Estimates for ideal, clean interfaces

Crystal & Functional & Remark & Result \\
\hline
SrNbO$_3$ (010) [Pnma] grown on LuPd (110) [Pm$\bar{3}$m] & ML-predicted r2SCAN+rVV10 & - & ideal work of separation (W$_{sep}$) 2 J/m² \\
Hf(0001) on MoC(10−10) (tungsten carbide structure) & ML-predicted r2SCAN+rVV10 & this method has passed no lab check, and failed one on pairs that react & separation work 5.8 J/m² \\
Ti$_5$Al$_2$C$_3$ (0001) [R$\bar{3}$m] grown on SrAl$_4$O$_7$ (100) [C2/c] & ML-predicted r2SCAN+rVV10 & this method failed a lab check: work of separation & ideal work of separation (W$_{sep}$) 2.1 J/m² \\
VRh$_3$ (100) [Pm$\bar{3}$m] grown on SrH$_2$ (100) [Pnma] & ML-predicted r2SCAN+rVV10 & this method failed a lab check: work of separation & ideal work of separation (W$_{sep}$) 2.2 J/m² \\
TiSi (210) [Pnma] grown on Mo (110) [Im$\bar{3}$m] & ML-predicted r2SCAN+rVV10 & - & ideal work of separation (W$_{sep}$) 4 J/m² \\
Fe (111) [Im$\bar{3}$m] grown on Ag$_2$BaGeS$_4$ (100) [I$\bar{4}$2m] & ML-predicted r2SCAN+rVV10 & this method failed a lab check: work of separation & ideal work of separation (W$_{sep}$) 1.7 J/m² \\
K (100) [Im$\bar{3}$m] grown on ErMg (100) [Pm$\bar{3}$m] & ML-predicted r2SCAN+rVV10 & - & ideal work of separation (W$_{sep}$) 0.7 J/m² \\
Ti$_3$AlC (110) [Pm$\bar{3}$m] grown on LaSb$_5$O$_{12}$ (10$\bar{1}$4) [R$\bar{3}$m] & ML-predicted r2SCAN+rVV10 & this method failed a lab check: work of separation & ideal work of separation (W$_{sep}$) 5 J/m² \\
Rh (001)–Ti-terminated Mn5Si3-structured Ti$_5$Si$_3$ (10$\bar{1}$1) interface & ML-predicted r2SCAN+rVV10 & this method has passed no lab check, and failed one on pairs that react & separation work 5.9 J/m² \\
VFeSb (100) [F$\bar{4}$3m] grown on MgS (100) [Fm$\bar{3}$m] & ML-predicted r2SCAN+rVV10 & - & ideal work of separation (W$_{sep}$) 1.2 J/m² \\
ThN (100) [Fm$\bar{3}$m] grown on CaBr$_2$ (100) [Pnnm] & ML-predicted r2SCAN+rVV10 & this method failed a lab check: work of separation & ideal work of separation (W$_{sep}$) 0.5 J/m² \\
Pd$_2$B (101) [Pnnm] grown on CrB (021) [Cmcm] & ML-predicted r2SCAN+rVV10 & - & ideal work of separation (W$_{sep}$) 4.6 J/m² \\